Machine-learning estimates, not calculations

Q: What does estimated HSE06 give for a niobium dopant on a gallium site paired with the lithium interstitial in α-gallium nitride (remark: shallow levels aren't counted)?
A: The E(+/2+) - E_VBM is 2.13 eV.

Task: estimate the surrogate HSE06 result for Lu on Hf's site next to Lu on Hf's site in HfO2 (Pca21) (remark: shallow levels aren't counted).
Answer: E(0/+) - E_VBM 0.47 eV

Q: What does ML-estimated HSE06 give for a calcium dopant on a silicon site paired with an iodine dopant on an oxygen site in alpha-quartz silica (remark: shallow levels aren't counted)?
A: The E(2+/3+) - E_VBM is 0.94 eV.

Task: estimate the ML-HSE06 result for I on O's site next to Si on O's site in α-Al2O3 (R-3c) (remark: shallow levels aren't counted).
Answer: E(-/0) - E_VBM 4.83 eV